{"formula": "a-Y₀.₉Nb₀.₁O₁.₆/3C-SiC interface", "xc": "ML-r2SCAN with hybrid band edges", "remark": "a learned potential made the glass; this method failed a lab check", "ΔEc (Y₀.₉Nb₀.₁O₁.₆ relative to 3C-SiC) [eV]": 2.5}
{"formula": "a-Al₀.₇Sn₀.₃N/GaN interface", "xc": "ML-r2SCAN with hybrid band edges", "remark": "a learned potential made the glass; this method failed a lab check", "ΔEc (Al₀.₇Sn₀.₃N₁ relative to GaN) [eV]": 0.0}
{"formula": "a-Si₀.₆Al₀.₄O₀.₇₂N₀.₇₂/GaSb interface", "xc": "ML-r2SCAN with hybrid band edges", "remark": "a learned potential made the glass; this method failed a lab check", "ΔEc (Si₀.₆Al₀.₄O₀.₇₂N₀.₇₂ relative to GaSb) [eV]": 2.7}
{"formula": "a-Sc₂Ge₂O₇/monolayer MoS₂ interface", "xc": "ML-r2SCAN with hybrid band edges", "remark": "a learned potential made the glass; this method failed a lab check", "ΔEc (Sc₂Ge₂O₇ relative to MoS₂) [eV]": 1.6}
{"formula": "a-Nb₀.₈Si₀.₂O₂.₄/Si interface", "xc": "ML-r2SCAN with hybrid band edges", "remark": "a learned potential made the glass; this method failed a lab check", "ΔEc (Nb₀.₈Si₀.₂O₂.₄ relative to Si) [eV]": 0.3}
{"formula": "a-Er₀.₇Hf₀.₃O₁.₆₅/GaAs interface", "xc": "ML-r2SCAN with hybrid band edges", "remark": "a learned potential made the glass; this method failed a lab check; 4f levels left out", "ΔEc (Er₀.₇Hf₀.₃O₁.₆₅ relative to GaAs) [eV]": 2.0}
{"formula": "a-Fe₀.₆Zn₀.₄O₀.₇₉N₀.₃₄/Si interface", "xc": "ML-r2SCAN with hybrid band edges", "remark": "a learned potential made the glass; this method failed a lab check", "ΔEc (Fe₀.₆Zn₀.₄O₀.₇₉N₀.₃₄ relative to Si) [eV]": 0.2}
{"formula": "a-Y₀.₉La₀.₁O₁.₅/GaN interface", "xc": "ML-r2SCAN with hybrid band edges", "remark": "a learned potential made the glass; this method failed a lab check", "ΔEc (Y₀.₉La₀.₁O₁.₅ relative to GaN) [eV]": 1.4}
{"formula": "amorphous Mg2Ho2O5 on InGaAs2", "xc": "ML-r2SCAN with hybrid band edges", "remark": "a learned potential made the glass; this method failed a lab check; 4f levels left out", "ΔEc (Mg₂Ho₂O₅ relative to InGaAs₂) [eV]": 2.5}
{"formula": "a-Ca₀.₇Zr₀.₃O₀.₇₉N₀.₃₄/GaN interface", "xc": "ML-r2SCAN with hybrid band edges", "remark": "a learned potential made the glass; this method failed a lab check", "ΔEc (Ca₀.₇Zr₀.₃O₀.₇₉N₀.₃₄ relative to GaN) [eV]": 0.9}
{"formula": "a-Ba₀.₇Al₀.₃O₁.₁₅/4H-SiC interface", "xc": "ML-r2SCAN with hybrid band edges", "remark": "a learned potential made the glass; this method failed a lab check", "ΔEc (Ba₀.₇Al₀.₃O₁.₁₅ relative to 4H-SiC) [eV]": 0.3}
{"formula": "a-Sn₀.₈Ge₀.₂O₂/4H-SiC interface", "xc": "ML-r2SCAN with hybrid band edges", "remark": "a learned potential made the glass; this method failed a lab check", "ΔEc (Sn₀.₈Ge₀.₂O₂ relative to 4H-SiC) [eV]": -1.8}
{"formula": "a-Ta₀.₉Ca₀.₁O₁.₇₁N₀.₄₃/InP interface", "xc": "ML-r2SCAN with hybrid band edges", "remark": "a learned potential made the glass; this method failed a lab check", "ΔEc (Ta₀.₉Ca₀.₁O₁.₇₁N₀.₄₃ relative to InP) [eV]": 1.6}
{"formula": "a-La₀.₇Al₀.₃O₀.₉₁N₀.₃₉/4H-SiC interface", "xc": "ML-r2SCAN with hybrid band edges", "remark": "a learned potential made the glass; this method failed a lab check", "ΔEc (La₀.₇Al₀.₃O₀.₉₁N₀.₃₉ relative to 4H-SiC) [eV]": 0.0}
{"formula": "a-Lu₀.₇Si₀.₃O₁.₆₅/Ge interface", "xc": "ML-r2SCAN with hybrid band edges", "remark": "a learned potential made the glass; this method failed a lab check", "ΔEc (Lu₀.₇Si₀.₃O₁.₆₅ relative to Ge) [eV]": 3.2}
{"formula": "a-Sr₀.₇Si₀.₃O₁.₃/4H-SiC interface", "xc": "ML-r2SCAN with hybrid band edges", "remark": "a learned potential made the glass; this method failed a lab check", "ΔEc (Sr₀.₇Si₀.₃O₁.₃ relative to 4H-SiC) [eV]": 0.6}
{"formula": "a-Dy₀.₈Tm₀.₂O₁.₀₉N₀.₂₇/GaSb interface", "xc": "ML-r2SCAN with hybrid band edges", "remark": "a learned potential made the glass; this method failed a lab check; 4f levels left out", "ΔEc (Dy₀.₈Tm₀.₂O₁.₀₉N₀.₂₇ relative to GaSb) [eV]": 1.7}
{"formula": "a-Sc₀.₉Hf₀.₁O₁.₅₅/GaN interface", "xc": "ML-r2SCAN with hybrid band edges", "remark": "a learned potential made the glass; this method failed a lab check", "ΔEc (Sc₀.₉Hf₀.₁O₁.₅₅ relative to GaN) [eV]": 1.7}
{"formula": "a-La₀.₈Nb₀.₂O₁.₇/Ge interface", "xc": "ML-r2SCAN with hybrid band edges", "remark": "a learned potential made the glass; this method failed a lab check", "ΔEc (La₀.₈Nb₀.₂O₁.₇ relative to Ge) [eV]": 2.6}
{"formula": "a-Al₂Ba₂O₅/In₂AsP interface", "xc": "ML-r2SCAN with hybrid band edges", "remark": "a learned potential made the glass; this method failed a lab check", "ΔEc (Al₂Ba₂O₅ relative to In₂AsP) [eV]": 2.9}
{"formula": "a-Al₂Ti₂O₇/SiGe₃ interface", "xc": "ML-r2SCAN with hybrid band edges", "remark": "a learned potential made the glass; this method failed a lab check", "ΔEc (Al₂Ti₂O₇ relative to SiGe₃) [eV]": 1.2}
{"formula": "a-Ta₂O₅/InAlAs₂ interface", "xc": "ML-r2SCAN with hybrid band edges", "remark": "a learned potential made the glass; this method failed a lab check", "ΔEc (Ta₂O₅ relative to InAlAs₂) [eV]": 0.9}
{"formula": "a-Ti₀.₉Ta₀.₁O₁.₂₅N₀.₅₃/GaN interface", "xc": "ML-r2SCAN with hybrid band edges", "remark": "a learned potential made the glass; this method failed a lab check", "ΔEc (Ti₀.₉Ta₀.₁O₁.₂₅N₀.₅₃ relative to GaN) [eV]": 0.1}
{"formula": "a-La₀.₉Al₀.₁O₀.₉₁N₀.₃₉/GaN interface", "xc": "ML-r2SCAN with hybrid band edges", "remark": "a learned potential made the glass; this method failed a lab check", "ΔEc (La₀.₉Al₀.₁O₀.₉₁N₀.₃₉ relative to GaN) [eV]": 0.7}